Estimates for ideal, clean interfaces

At the ML-estimated r²SCAN+rVV10 level, P42/mnm RuO2(100) on Pm-3m CuAu3(100) shows a W_sep of 1.65 J m⁻².
According to ML-estimated r²SCAN+rVV10, Fm-3m PbS(110) on I-42d CuGaTe2(110) has a W_sep of 0.83 J m⁻².
According to ML-estimated r²SCAN+rVV10, TiC (100)/ZnSe (110) (remark: this method failed a lab check: work of separation) has a W_sep of 0.5 J m⁻².
According to ML-estimated r²SCAN+rVV10, CrB4 (100)/InP (110) (remark: this method failed a lab check: work of separation) has a W_sep of 2.43 J m⁻².
At the ML-estimated r²SCAN+rVV10 level, BaCu2Se2 (001)/GaSb (110) shows a W_sep of 0.65 J m⁻².
At the ML-estimated r²SCAN+rVV10 level, TaTe2 (20-1)/WTe2 (001) shows a W_sep of 0.33 J m⁻².
According to ML-estimated r²SCAN+rVV10, Pnma IrSi(011) on P63/mmc Er(10-10) has a W_sep of 4.26 J m⁻².
According to ML-estimated r²SCAN+rVV10, Fm-3m ThP(100) on P6/mmm HfB2(10-11) has a W_sep of 2.15 J m⁻².
At the ML-estimated r²SCAN+rVV10 level, TiAl3 (101)/ZrSiS (001) shows a W_sep of 1.52 J m⁻².
At the ML-estimated r²SCAN+rVV10 level, P42/mnm TaO2(100) on Fm-3m Ar(111) (remark: this method failed a lab check: work of separation) shows a W_sep of 0.16 J m⁻².
At the ML-estimated r²SCAN+rVV10 level, Pm-3m MgPd(111) on Pnma Co2Si(100) shows a W_sep of 3.52 J m⁻².
According to ML-estimated r²SCAN+rVV10, BiOCl (001)/SrBi2Ta2O9 (100) has a W_sep of 0.45 J m⁻².
According to ML-estimated r²SCAN+rVV10, rhombohedral Ga2O3 (01-12)/CrSBr (001) has a W_sep of 0.33 J m⁻².
At the ML-estimated r²SCAN+rVV10 level, Nb3Ge (111)/Cr2AlC (0001) shows a W_sep of 4.32 J m⁻².
According to ML-estimated r²SCAN+rVV10, Pnma MgB4(100) on F-43m InP(111)A has a W_sep of 0.95 J m⁻².
According to ML-estimated r²SCAN+rVV10, V3Ge (111)/Cu2SnTe3 (010) has a W_sep of 2.5 J m⁻².
At the ML-estimated r²SCAN+rVV10 level, Ti8C5 (01-12)/Sr2ZnN2 (001) (remark: this method failed a lab check: work of separation) shows a W_sep of 1.1 J m⁻².
At the ML-estimated r²SCAN+rVV10 level, TeO2 (101)/BeO (11-20) shows a W_sep of 0.82 J m⁻².
At the ML-estimated r²SCAN+rVV10 level, Yb (111)/Na3P (0001) (remark: this method failed a lab check: work of separation) shows a W_sep of 0.83 J m⁻².
At the ML-estimated r²SCAN+rVV10 level, Ti2C (100)/In4Te3 (010) (remark: this method failed a lab check: work of separation) shows a W_sep of 1.39 J m⁻².
At the ML-estimated r²SCAN+rVV10 level, Ru (10-11)/Cu2CdSiSe4 (010) (remark: this method failed a lab check: work of separation) shows a W_sep of 2.1 J m⁻².
At the ML-estimated r²SCAN+rVV10 level, LiPb (10-11)/SiO2 (110) (I-42d) (remark: this method failed a lab check: work of separation) shows a W_sep of 2.21 J m⁻².
At the ML-estimated r²SCAN+rVV10 level, I4/mmm TiAl3(101) on Pnma PtSi(101) shows a W_sep of 3.3 J m⁻².
At the ML-estimated r²SCAN+rVV10 level, Ta2C (10-10)/SrGa4O7 (110) (remark: this method failed a lab check: work of separation) shows a W_sep of 2.55 J m⁻².